# Surrogate-model predictions for real and hypothetical materials (not calculations)

## Pna2$_{1}$ ZnSiN$_{2}$(010) contacted by Im$\bar{3}$m Nb(110)
ML-r²SCAN+rVV10 with HSE06 band edges results
remark: this method failed a lab check
electron barrier: 2.0 eV

## FeZrBr6 (P-31c), (0001) surface
ML-r²SCAN+rVV10 results
ionization potential: 5.9 eV

## Al$_{2}$Ba$_{3}$As$_{4}$ (C2/c)
ML-r²SCAN+rVV10 results
mean electron effective mass: 0.9 electron masses

## Ga$_{8}$Ti$_{4}$S$_{5}$O$_{15}$ (P2/m)
ML-DFT-r2SCAN results
hole mass: 1.8 m_e

## ZnCaSe$_{2}$ (P$\bar{4}$m2)
ML-r²SCAN+rVV10 results
bulk modulus: 48 GPa

## ZrLa$_{2}$SrO$_{6}$ (R3)
ML-DFT-r2SCAN results
estimated band gap: 4.7 eV

## anti-rutile-structured Ti$_{2}$N(111)–Cu(001) interface
ML-r²SCAN+rVV10 results
remark: this method failed a lab check
work of separation: 2.9 J/m²

## F-43m BP(110) on Fd-3m La2Hf2O7(110)
ML-r²SCAN+rVV10 with HSE06 band edges results
valence offset (film less substrate): 2.3 eV

## P3$_{1}$21 Te(10$\bar{1}$0) deposited on Cm B$_{4}$C(010)
ML-r²SCAN+rVV10 results
remark: this method failed a lab check
work of separation: 2.3 J/m²

## HgCdTe (Hg content 43.75%)/AlSb interface grown on InSb(001)
ML-HSE06 with spin–orbit coupling results
remark: this method failed a lab check
hole barrier from the first layer into the second: -0.2 eV

## Ga$_{2}$Ta$_{3}$Hf (P$\bar{6}$m2)
ML-DFT-r2SCAN results
estimated band gap: 0.0 eV

## V(110) on ZnO(11−20) (wurtzite structure)
ML-r²SCAN+rVV10 results
remark: this method failed a lab check
work of separation: 3.0 J/m²